Surrogate-model predictions

Within ML-estimated r²SCAN+rVV10, Ru(0001) in contact with VN(001) (rock salt structure) (remark: this method has passed no lab check, and failed one on pairs that react) is found to have a work of separation of 2.86 J m-2.
Within ML-estimated r²SCAN+rVV10, hexagonal Tc(10-10)/rhombohedral LiPb(11-20) is found to have a work of separation of 2.25 J m-2.
Within ML-estimated r²SCAN+rVV10, P63/mmc Lu(0001) on Immm Sr2PdO3(001) (remark: this method failed a lab check: work of separation) is found to have a work of separation of 1.99 J m-2.
Within ML-estimated r²SCAN+rVV10, Pb(001) in contact with LiF(001) (rock salt structure) (remark: this method failed a lab check: a work of adhesion's change between two substrates) is found to have a work of separation of 0.23 J m-2.
anti-ThCr2Si2-type Gd₂BiO₂(101)/cubic TbHg(100) was studied in ML-estimated r²SCAN+rVV10, where its work of separation equals 2.16 J m-2.
cubic TiPtGe(110)/orthorhombic NiFe₂O₄(100) [spinel (110)] was studied in ML-estimated r²SCAN+rVV10, where its work of separation equals 2.82 J m-2.
hexagonal Sc₅Si₃(10-10)/AlB2-type YSi₂(10-11) was studied in ML-estimated r²SCAN+rVV10, where its work of separation equals 2.31 J m-2.
NaCl-type ThSe(100)/cubic AcH₂(111) was studied in ML-estimated r²SCAN+rVV10, where its work of separation equals 1 J m-2.
Within ML-estimated r²SCAN+rVV10, hexagonal Re(0001)/orthorhombic Ni₃B(010) is found to have a work of separation of 5.19 J m-2.
hexagonal Zr(10-11)/fcc Cu(111) was studied in ML-estimated r²SCAN+rVV10, where its work of separation equals 3.55 J m-2.
Within ML-estimated r²SCAN+rVV10, Im-3m V(110) on I4/mmm WSi2(001) is found to have a work of separation of 4.8 J m-2.
Within ML-estimated r²SCAN+rVV10, 413 MAX phase AlTi₄N₃(0001)/orthorhombic SrCaSn(100) (remark: this method failed a lab check: work of separation) is found to have a work of separation of 1.53 J m-2.
Within ML-estimated r²SCAN+rVV10, Pbam Y4C5(110) on P4/mmm FePt(100) is found to have a work of separation of 2.96 J m-2.
cubic ScAl₃(100)/tetragonal V₃B₂(201) was studied in ML-estimated r²SCAN+rVV10, where its work of separation equals 3.72 J m-2.
cubic Laves phase HfMo₂(100)/B2 VTc(111) was studied in ML-estimated r²SCAN+rVV10, where its work of separation equals 5.52 J m-2.
L10 NbIr(101)/cubic Ca₃SnO(110) was studied in ML-estimated r²SCAN+rVV10 (remark: this method failed a lab check: work of separation), where its work of separation equals 1.53 J m-2.
Within ML-estimated r²SCAN+rVV10, cubic Li₂AgSb(110)/orthorhombic SrSnO₃(001) is found to have a work of separation of 1.18 J m-2.
cubic AgSbF₆(100)/trigonal Li₂ZrF₆(10-10) was studied in ML-estimated r²SCAN+rVV10, where its work of separation equals 0.45 J m-2.
Pd(001) on BeO(10−10) (wurtzite structure) was studied in ML-estimated r²SCAN+rVV10 (remark: this method failed a lab check: a work of adhesion's change between two substrates), where its work of separation equals 0.9 J m-2.
hexagonal CrSb(10-10)/trigonal La₂O₂Se(01-11) was studied in ML-estimated r²SCAN+rVV10 (remark: this method failed a lab check: work of separation), where its work of separation equals 0.56 J m-2.
Within ML-estimated r²SCAN+rVV10, cubic FeNi₃(100)/cubic RbH(110) (remark: this method failed a lab check: work of separation) is found to have a work of separation of 1.09 J m-2.
cubic ScPt(111)/cubic SiC₂N₄(111) was studied in ML-estimated r²SCAN+rVV10 (remark: this method failed a lab check: work of separation), where its work of separation equals 1.8 J m-2.
Within ML-estimated r²SCAN+rVV10, P63mc CdS(10-10) on F-43m InAs(100) is found to have a work of separation of 0.59 J m-2.
orthorhombic Y₃Ge₄(001)/rhombohedral Sb(0001) was studied in ML-estimated r²SCAN+rVV10, where its work of separation equals 0.94 J m-2.